Neural-network predictions for possibly hypothetical materials (not calculations).

ML-r²SCAN gives H5ScF8 [I-4] a mean electron mass of 16.3 m_e.
ML-r²SCAN+U predicts that Ca2MnTiO5 [Ima2] (remark: without LO-TO splitting) has a top optical phonon of 757 cm-1.